{"compound": "(201) MgGa₆ surface", "space_group": "P4/nbm", "method": "ML-RPBE", "adsorption energy of HCOO calculated with the RPBE functional [eV]": -1.73}
{"compound": "CoIrO3", "space_group": "P-3m1", "system": "(10-16) surface", "method": "an ML model of the study of adsorption in HSE06+D4 (starting from r2SCAN's structures)", "HSE06+D4 adsorption energy of hydrogen [eV]": -1.12}
{"compound": "(111) OsRhZn₆ surface", "space_group": "Fm-3m", "method": "ML-RPBE", "H adsorption energy (RPBE) [eV]": -0.54}
{"compound": "(012) NiIn₃Si₄ surface", "space_group": "P2₁/m", "method": "ML-RPBE", "adsorption energy of CH₃ calculated with the RPBE functional [eV]": 0.30}
{"compound": "(112) Ti₄Ru₅Si surface", "space_group": "P4/mmm", "method": "an ML model of the study of adsorption in HSE06+D4 (starting from r2SCAN's structures)", "HSE06+D4 adsorption energy of oxygen [eV]": -2.05}
{"compound": "FeNi4Ga2", "space_group": "R-3m", "system": "(0001) surface", "method": "ML-RPBE", "H adsorption energy (RPBE) [eV]": -0.09}
{"compound": "(10-10) InC₂ surface", "space_group": "P-3", "method": "ML-RPBE", "C adsorption energy (RPBE) [eV]": 3.78}
{"compound": "(11-23) Y₂NbIr₃ surface", "space_group": "P6₃/mmc", "method": "ML-RPBE", "H adsorption energy (RPBE) [eV]": -0.78}
{"compound": "(10-11) La₃ScP₅ surface", "space_group": "P3m1", "method": "an ML model of the study of adsorption in HSE06 (starting from r2SCAN's structures)", "HSE06 adsorption energy of OH [eV]": -1.26}
{"compound": "(100) Li₂CoFeAlS₅ surface", "space_group": "P1", "method": "ML-RPBE", "S adsorption energy (RPBE) [eV]": 0.24}
{"compound": "(001) HfNb₂Ni surface", "space_group": "Immm", "method": "ML-RPBE", "H adsorption energy (RPBE) [eV]": -0.76}
{"compound": "(001) Sr₃Zn₂O₅ surface", "space_group": "Cmcm", "method": "an ML model of the study of adsorption in HSE06 (starting from r2SCAN's structures)", "HSE06 adsorption energy of H₂O [eV]": -0.76}
{"compound": "Sc4Te3S2", "space_group": "C2/m", "system": "(100) surface", "method": "ML-BEEF-vdW, on RPBE's structures", "E_ads of CH₃ (BEEF-vdW) [eV]": 0.65}
{"compound": "NaSrS", "space_group": "P4/nmm", "system": "(101) surface", "method": "ML-RPBE", "adsorption energy of CO calculated with the RPBE functional [eV]": -0.72}
{"compound": "(001) LaNdThAl₂In₂ surface", "space_group": "P4mm", "method": "an ML model of the study of adsorption in HSE06 (starting from r2SCAN's structures)", "HSE06 adsorption energy of H₂O [eV]": -0.64}
{"compound": "(102) BaGd₂MgO₅ surface", "space_group": "I4/mcm", "method": "an ML model of the study of adsorption in HSE06+D4 (starting from r2SCAN's structures)", "HSE06+D4 adsorption energy of chlorine [eV]": -0.99}
{"compound": "GaCo9Te7As", "space_group": "P2221", "system": "(120) surface", "method": "an ML model of the study of adsorption in HSE06 (starting from r2SCAN's structures)", "hydrogen adsorption energy calculated with the HSE06 hybrid functional [eV]": -0.39}
{"compound": "(110) Li₁₅In₄ surface", "space_group": "I-43d", "method": "ML-RPBE", "H adsorption energy (RPBE) [eV]": -0.49}
{"compound": "(100) CeCuSb₂ surface", "space_group": "P4/nmm", "method": "an ML model of the study of adsorption in HSE06+D4 (starting from r2SCAN's structures)", "HSE06+D4 adsorption energy of fluorine [eV]": -2.36}
{"compound": "TaC (tantalum monocarbide)", "space_group": "I4/mmm", "system": "(001) facet", "method": "ML-BEEF-vdW, on RPBE's structures", "E_ads(H) from BEEF-vdW [eV]": 0.17}
{"compound": "(111) MnPd₇ surface", "space_group": "Fm-3m", "method": "ML-RPBE", "N adsorption energy (RPBE) [eV]": 0.60}
{"compound": "(0001) Co₃Ni₉Sb₂Mo₂ surface", "space_group": "P6₃/m", "method": "an ML model of the study of adsorption in HSE06 (starting from r2SCAN+rVV10's structures)", "HSE06 adsorption energy of CO [eV]": -1.83}
{"compound": "La6Zn2ReSi2Ru3", "space_group": "P4/mmm", "system": "(001) surface", "method": "ML-RPBE", "O adsorption energy (RPBE) [eV]": -1.93}
{"compound": "(100) PdCr₂ surface", "space_group": "I-4m2", "method": "ML-r²SCAN", "Cl adsorption energy (r2SCAN) [eV]": -2.00}
{"compound": "(102) ordered Co₃Ge₀.₅Si₀.₅ surface", "space_group": "P4/mmm", "method": "an ML model of the study of adsorption in HSE06+D4 (starting from r2SCAN's structures)", "HSE06+D4 adsorption energy of oxygen [eV]": -0.21}
{"compound": "(123) La₃YGe₂ surface", "space_group": "Immm", "method": "ML-RPBE", "adsorption energy of OH calculated with the RPBE functional [eV]": -2.33}
{"compound": "MgNiIn2", "space_group": "Cmcm", "system": "(001) surface", "method": "ML-RPBE", "S adsorption energy (RPBE) [eV]": -1.42}
{"compound": "(0001) Sc₂Te₂Se surface", "space_group": "R-3m", "method": "ML-RPBE", "H adsorption energy (RPBE) [eV]": 1.32}
{"compound": "(001) LaIn₂Sn surface", "space_group": "P4/mmm", "method": "ML-RPBE", "adsorption energy of CO calculated with the RPBE functional [eV]": -0.57}
{"compound": "Ni2NbGa", "space_group": "Fm-3m", "system": "(110) surface", "method": "ML-RPBE", "adsorption energy of CO calculated with the RPBE functional [eV]": -1.95}
{"compound": "Sr3Fe2O6", "space_group": "R-3c", "system": "(11-20) surface", "method": "an ML model of the study of adsorption in HSE06 (starting from r2SCAN's structures)", "HSE06 adsorption energy of CO [eV]": -0.70}
{"compound": "(001) Ca₁₆Ta₁₅AuGe₇Si₂₄B surface", "space_group": "P1", "method": "ML-r²SCAN", "DFT-r2SCAN NH₃ adsorption energy [eV]": -1.01}